Surrogate-model predictions for real and hypothetical materials:

ML-r2SCAN+rVV10 gives monoclinic Ra<sub>2</sub>CaSnSe<sub>4</sub> (P2/m) a conduction-band effective mass of 0.40 m₀. ML-r2SCAN+rVV10 predicts that monoclinic Li<sub>4</sub>Ti<sub>2</sub>In<sub>2</sub>S<sub>9</sub> (C2/m) has a conduction-band effective mass of 1.02 m₀. ML-r2SCAN+rVV10 gives La3ScTe6 (Pnnm) a conduction-band effective mass of 0.52 m₀. ML-r2SCAN+U+rVV10 predicts that hexagonal UTl₂NaCl₆ (P6₃/m) has a conduction-band effective mass of 1.03 m₀.